Surrogate-model predictions

sphalerite ZnSe, interstitial Cr atom complexed with Na on the Zn site (Cr_i–Na_Zn) by surrogate hybrid DFT (HSE06) → binding energy (positive if they attract) (between neutral defects) 2.32 eV
α-GaN, interstitial C atom complexed with Ba on the Ga site (C_i–Ba_Ga) by ML-estimated hybrid DFT (HSE06) (remark: shallow levels aren't counted) → transition level above valence band (+1/0) 1.85 eV
ZnTe (#216), interstitial H atom complexed with an interstitial Cu atom (H_i–Cu_i) by estimated hybrid DFT (HSE06) → binding energy (positive if they attract) (between neutral defects) 2.88 eV
BeO (P63mc), Sb migration by the interstitial mechanism, wurtzite, charge -1 by surrogate DFT (r2SCAN) → migration barrier 1.5 eV
diamond-cubic Ge, v_Ge-mediated Se_Ge diffusion, q=-2 by ML-estimated DFT (r2SCAN) → migration barrier 1.36 eV
2H-MoS2 (P63/mmc), Li on Mo's site next to interstitial F by surrogate hybrid DFT (HSE06) (remark: shallow levels aren't counted) → transition level above valence band (0/-1) 0.2 eV
monoclinic HfO2 (P21/c), Cu on Hf's site next to a vacancy of Hf by ML-estimated hybrid DFT (HSE06) (remark: shallow levels aren't counted) → transition level above valence band (-2/-3) 2.21 eV
rutile TiO2, interstitial Ni atom complexed with Ge on the Ti site (Ni_i–Ge_Ti) by surrogate hybrid DFT (HSE06) (remark: shallow levels aren't counted) → transition level above valence band (+1/0) 2.75 eV
tetragonal SrTiO3 (#140), interstitial Cr atom complexed with Na on the Sr site (Cr_i–Na_Sr) by surrogate hybrid DFT (HSE06) → binding energy (positive if they attract) (Fermi level at the host's own trapped hole's level) 0.58 eV
zinc blende GaAs (#216), Si on the Ga site complexed with Se on the As site (Si_Ga–Se_As) by ML-predicted hybrid DFT (HSE06) → binding energy (positive if they attract) (Se_As(+1) + Si_Ga(+1) → Se_As–Si_Ga(+2)) -0.57 eV
zinc blende GaSb, Se on the Sb site complexed with Al on the Ga site (Se_Sb–Al_Ga) by estimated hybrid DFT (HSE06) → binding energy (positive if they attract) (Fermi level at the valence band's top) 0.12 eV
2H-AlN, interstitial K atom complexed with Sc on the Al site (K_i–Sc_Al) by ML-hybrid DFT (HSE06) → binding energy (positive if they attract) (Sc_Al(0) + K_i(-1) → Sc_Al–K_i(-1)) 0.73 eV
rutile SnO2, Sn vacancy defect complexed with Cl on the O site (v_Sn–Cl_O) by estimated hybrid DFT (HSE06) → binding energy (positive if they attract) (Cl_O(+1) + v_Sn(-3) → Cl_O–v_Sn(-2)) 3.36 eV
zinc blende SiC, Sn on the Si site complexed with B on the Si site (Sn_Si–B_Si) by ML-hybrid DFT (HSE06) → binding energy (positive if they attract) (B_Si(0) + Sn_Si(0) → B_Si–Sn_Si(0)) 0.23 eV
diamond cubic Si (#227), interstitial Mn atom complexed with an interstitial Co atom (Mn_i–Co_i) by surrogate hybrid DFT (HSE06) (remark: shallow levels aren't counted) → transition level below conduction band (+2/+1) 0.58 eV
Y3Al5O12 (Ia-3d), Co migration by the interstitial mechanism, garnet, charge +2 by ML-estimated DFT (r2SCAN) → migration barrier 0.71 eV
cubic Sc2O3, W on the Sc site complexed with In on the Sc site (W_Sc–In_Sc) by ML-estimated hybrid DFT (HSE06) → binding energy (positive if they attract) (In_Sc(0) + W_Sc(+1) → In_Sc–W_Sc(+1)) 0.1 eV
beta-Ga2O3 (#12), interstitial F atom complexed with B on the Ga site (F_i–B_Ga) by surrogate hybrid DFT (HSE06) → binding energy (positive if they attract) (B_Ga(0) + F_i(0) → B_Ga–F_i(0)) 0.69 eV
zircon-type ZrSiO4, Na on the Zr site complexed with Al on the Si site (Na_Zr–Al_Si) by ML-hybrid DFT (HSE06) (remark: shallow levels aren't counted) → transition level above valence band (-2/-3) 2.13 eV
cubic Y2O3, interstitial N atom complexed with an interstitial Li atom (N_i–Li_i) by surrogate hybrid DFT (HSE06) (remark: shallow levels aren't counted) → transition level above valence band (0/-1) 3.72 eV
C (Fd-3m), Si on C's site next to interstitial vanadium (V, which isn't a vacancy) by ML-predicted hybrid DFT (HSE06) → binding energy (positive if they attract) (between neutral defects) 0.7 eV
SiGe (F-43m), Cr migration by the interstitial mechanism, ordered zinc-blende, charge +3 by estimated DFT (r2SCAN) → migration barrier 1.17 eV
BAs (F-43m), Mn migration by the interstitial mechanism, zinc-blende, charge +2 by ML-predicted DFT (r2SCAN) → migration barrier 1.9 eV
ordered Hf0.5Zr0.5O2 (#7), La on the Zr site complexed with Ag on the Zr site (La_Zr–Ag_Zr), alloy with ordered site occupancy by ML-hybrid DFT (HSE06) (remark: shallow levels aren't counted) → transition level above valence band (0/-1) 0.91 eV